These calculated values have been blurred a little, so none is exact.

The CBO (GaAs0.4375P0.4375Sb0.125 − Ge0.90625Sn0.09375) for the Sn0.09375Ge0.90625–GaAs0.4375P0.4375Sb0.125 heterointerface on a (110) GaAs substrate (remark: this method failed a lab check: barrier for electrons), according to approximate HSE06 with spin–orbit coupling, is 0.44 eV.
The approximate HSE06 with spin–orbit coupling prediction for the CBO (MgS0.6875Se0.3125 − In0.375Al0.625P) of the Al0.625In0.375P–MgSe0.3125S0.6875 heterointerface on a (110) Ge substrate (remark: this method failed a lab check: barrier for electrons) is 0.4 eV.
System: the LaScO3–LaY0.25Lu0.75O3 heterointerface on a (001) Ba0.5Pb0.5HfO3 substrate (remark: this method failed a lab check: barrier for electrons); functional: approximate dielectric-dependent hybrid with spin–orbit coupling; CBO (LaLu0.75Y0.25O3 − LaScO3): about 0.85 eV.
Approximate HSE06 with spin–orbit coupling puts the CBO (Hg0.375Zn0.5Cd0.125S − ZnSe) for ZnSe/Hg0.375Zn0.5Cd0.125S on GaAs(001) at about -1.0 eV.
What does approximate HSE06 with spin–orbit coupling give for the CBO (Zn0.5Mg0.5Te − In0.25Al0.75Sb) of the Al0.75In0.25Sb–Mg0.5Zn0.5Te heterointerface on a (110) Zn0.5Mg0.5Te substrate (remark: this method failed a lab check: barrier for electrons)? about 0.05 eV.
Here the CBO (In0.5625Ga0.4375P − GaAs0.5625P0.4375) for GaAs0.5625P0.4375/In0.5625Ga0.4375P on AlAs0.9375P0.0625(001) is given by approximate HSE06 with spin–orbit coupling as -0.14 eV.
In the approximate HSE06 with spin–orbit coupling description of the Al0.375In0.625As–Ga0.0625In0.9375P heterointerface on a (001) In0.9375Ga0.0625P substrate, the CBO (In0.9375Ga0.0625P − In0.625Al0.375As) is 0.06 eV.
When the AlSb0.125P0.875–Cd0.125Mg0.875S0.875Te0.125 heterointerface on a (110) Ge substrate (remark: this method failed a lab check: barrier for electrons) is treated with approximate HSE06 with spin–orbit coupling, the CBO (Cd0.125Mg0.875S0.875Te0.125 − AlP0.875Sb0.125) is 0.18 eV.
For the Mg0.75Hg0.25Te–CdTe heterointerface on a (001) CdTe substrate, the approximate HSE06 with spin–orbit coupling CBO (CdTe − Hg0.25Mg0.75Te) is -0.23 eV.
The CBO (Si0.875Sn0.125 − Si0.875Ge0.125) obtained with approximate HSE06 with spin–orbit coupling for the Ge0.125Si0.875–Sn0.125Si0.875 heterointerface on a (001) Ge substrate is 0.03 eV.
Approximate HSE06 with spin–orbit coupling CBO (CdSe − CdSe0.75Te0.25) for the CdTe0.25Se0.75–CdSe heterointerface on a (110) CdSe substrate: about -0.14 eV.
The predicted CBO (In0.9375Al0.0625Sb − In0.5625Ga0.4375Sb) for the Ga0.4375In0.5625Sb–Al0.0625In0.9375Sb heterointerface on a (001) InAs0.0625Sb0.9375 substrate (remark: a layer has next to no gap), using approximate HSE06 with spin–orbit coupling, is 0.18 eV.
With exchange and correlation described by approximate HSE06 with spin–orbit coupling, the CBO (GaSb − InAs0.4375P0.5625) for InAs0.4375P0.5625/GaSb on GaSb(001) is about 0.69 eV.
Here the CBO (Ge − Si) for the Si–Ge heterointerface on a (001) Si0.5625Ge0.4375 substrate is given by approximate HSE06 with spin–orbit coupling as about 0.71 eV.
